1. YTa(VO4)2(SO4) (space group Cc): ML-DD-r2SCANH with spin-orbit coupling Eg^dir − Eg (DD-r2SCANH) 0.02 eV
2. UPdNb2O10 (space group Fddd): ML-DD-r2SCANH with spin-orbit coupling Eg^dir − Eg (DD-r2SCANH) 0.02 eV
3. CuAl2PC4 (space group Pmn21): ML-DD-r2SCANH with spin-orbit coupling Eg^dir − Eg (DD-r2SCANH) 0.28 eV
4. B2Bi2O7 (space group P212121): ML-DD-r2SCANH with spin-orbit coupling Eg^dir − Eg (DD-r2SCANH) 0.05 eV
5. C4H9Br2NO2 (space group P212121): ML-DD-r2SCANH with spin-orbit coupling Eg^dir − Eg (DD-r2SCANH) 0.02 eV
6. HfSnTe4 (space group Cmmm): ML-DD-r2SCANH with spin-orbit coupling Eg^dir − Eg (DD-r2SCANH) 0.19 eV
7. InGaTeS2 (space group Cmc21): ML-DD-r2SCANH with spin-orbit coupling Eg^dir − Eg (DD-r2SCANH) 0.10 eV
8. NdYI3 (space group C2/m): ML-DD-r2SCANH (remark: 4f levels left out) Eg^dir − Eg (DD-r2SCANH) 0.12 eV
9. NiAl2S3 (space group Cmc21): ML-DD-r2SCANH with spin-orbit coupling Eg^dir − Eg (DD-r2SCANH) 0.08 eV
10. Cs2Cu2HfTe4 (space group P42/mcm): ML-DD-r2SCANH with spin-orbit coupling Eg^dir − Eg (DD-r2SCANH) 0.26 eV
11. Au2O(SeO3)2 (space group Pba2): ML-DD-r2SCANH with spin-orbit coupling Eg^dir − Eg (DD-r2SCANH) 0.07 eV
12. Zn2TiGeO6 (space group R3): ML-DD-r2SCANH with spin-orbit coupling Eg^dir − Eg (DD-r2SCANH) 0.05 eV
13. Rb2CaAg2Br6 (space group P63/mcm): ML-DD-r2SCANH with spin-orbit coupling Eg^dir − Eg (DD-r2SCANH) 0.00 eV
14. K2Fe3H8 (space group Pc): ML-DD-r2SCANH with spin-orbit coupling Eg^dir − Eg (DD-r2SCANH) 0.06 eV
15. Na2NiO3 (space group C2/m): ML-DD-r2SCANH with spin-orbit coupling Eg^dir − Eg (DD-r2SCANH) 0.14 eV
16. Cs2Zn3H8 (space group P21/c): ML-DD-r2SCANH with spin-orbit coupling Eg^dir − Eg (DD-r2SCANH) 0.07 eV
17. CaTiTa2O8 (space group Immm): ML-DD-r2SCANH with spin-orbit coupling Eg^dir − Eg (DD-r2SCANH) 0.04 eV
18. potassium tetrasilicate (K2Si4O9) (space group C2/m): ML-DD-r2SCANH Eg^dir − Eg (DD-r2SCANH) 0.04 eV
19. La2Hf2O5S2 (space group I4/mmm): ML-DD-r2SCANH with spin-orbit coupling Eg^dir − Eg (DD-r2SCANH) 0.00 eV
20. Tl4ZnO3 (space group Cc): ML-DD-r2SCANH with spin-orbit coupling Eg^dir − Eg (DD-r2SCANH) 0.24 eV
21. SrTl4Hg2PbCl8 (space group P-421m): ML-DD-r2SCANH with spin-orbit coupling Eg^dir − Eg (DD-r2SCANH) 0.16 eV
22. Ra2Y(BO3)2Cl (space group P21/m): ML-DD-r2SCANH with spin-orbit coupling Eg^dir − Eg (DD-r2SCANH) 0.02 eV
23. Zn2InSbO6 (space group R3): ML-DD-r2SCANH with spin-orbit coupling Eg^dir − Eg (DD-r2SCANH) 0.02 eV
24. sodium yttrium sulfide (NaYS2) (space group R-3m): ML-DD-r2SCANH with spin-orbit coupling Eg^dir − Eg (DD-r2SCANH) 0.99 eV
25. AlCdBi2SbSe4 (space group Pca21): ML-DD-r2SCANH with spin-orbit coupling Eg^dir − Eg (DD-r2SCANH) 0.12 eV
26. HfPbO4 (space group Pmmm): ML-DD-r2SCANH with spin-orbit coupling Eg^dir − Eg (DD-r2SCANH) 0.01 eV
27. CuCa2GaTe4 (space group I-4): ML-DD-r2SCANH with spin-orbit coupling Eg^dir − Eg (DD-r2SCANH) 0.01 eV
28. Sr2Be3Sc2GeO10 (space group R3m): ML-DD-r2SCANH with spin-orbit coupling Eg^dir − Eg (DD-r2SCANH) 0.01 eV
29. Ca2Sn5C6N12 (space group Pnma): ML-DD-r2SCANH Eg^dir − Eg (DD-r2SCANH) 0.05 eV
30. Sr4TeO3 (space group Imm2): ML-DD-r2SCANH with spin-orbit coupling Eg^dir − Eg (DD-r2SCANH) 0.02 eV
31. Ba2Sr4Hf3Sn6O24 (space group P4/mnc): ML-DD-r2SCANH with spin-orbit coupling Eg^dir − Eg (DD-r2SCANH) 0.01 eV
32. Ho2GeO5 (space group P-3m1): ML-DD-r2SCANH with spin-orbit coupling (remark: 4f levels left out) Eg^dir − Eg (DD-r2SCANH) 0.02 eV